We used a machine-learned model to estimate what the named method would give for every value below; these are not calculations or measurements. Some random noise has been added.

The surrogate DFT-r2SCAN functional places the segregation energy per dopant atom for the H interstitial at the interface that SiGe (100) forms with Ru2Si (Co2Si type) (remark: an idealized interface) at -0.8 eV.
The short answer is that the surrogate r2SCAN+rVV10 work of separation (relaxed separated slabs minus the joined interface, per unit area, with the impurity on its preferred side) for the In (101)/Sr-ended SrVO3 (001) boundary decorated with 9.6 atoms/nm² of N (remark: this method has passed no lab check, and failed one on pairs that react) is 0.4 J/m².
The association energy (neutral pair from neutral constituents, > 0 is attractive) obtained with surrogate DFT-HSE06 for a pair made of Bi replacing Si and Hf replacing Ge (BiSi–HfGe) in zinc-blende Si0.5Ge0.5 (F-43m, alloy in an ordered configuration) is about 1.6 eV.
If surrogate r2SCAN+rVV10 is used for an interface holding Cl at a dose of 1.3e15 cm^-2 between Pt (111) and corundum-type Al2O3 (0001) (remark: this method failed a lab check: a work of adhesion's change between two substrates), the resulting relaxed work of separation is about 0.91 J/m².
Applied to the Y/Si (111) interface with the Ni_i defect (remark: an idealized interface), surrogate DFT-r2SCAN gives the segregation energy per atom (most stable interface position minus a position inside the semiconductor) as about -1.3 eV.
The work of separation (relaxed separated slabs minus the joined interface, per unit area, with the impurity on its preferred side) for the Cu (001)/ZrO2-ended BaZrO3 (001) interface after the addition of 1.4e15 B atoms per square centimetre (remark: not checked against measurements), according to surrogate DFT-r2SCAN, is about 1.3 J/m².
For the binding energy (positive if they attract) (between neutral defects) for Bi on O's site next to Te on O's site in rutile SnO2 (P42/mnm), the surrogate DFT-HSE06 value is 1.3 eV.
Here the stepwise interstitial binding energy for a single W interstitial added to the vacancy-centred Bi2V cluster in Ge (remark: all defects neutral) is given by surrogate DFT-HSE06 as 1.8 eV.
Next is a nickel–sodium defect pair (Ni_Si–Na_i) in zinc-blende SiGe (modeled as an ordered alloy), where surrogate DFT-HSE06 puts the pair binding energy (neutral pair from neutral constituents, positive means attraction) at about 1.7 eV.
